Surrogate-model predictions

With ML-r2SCAN, we obtain for migration of interstitial iron in HfSiO4 (I41/amd) (zircon-type, charge +1) a kinetic barrier to long-range diffusion of 0.45 eV.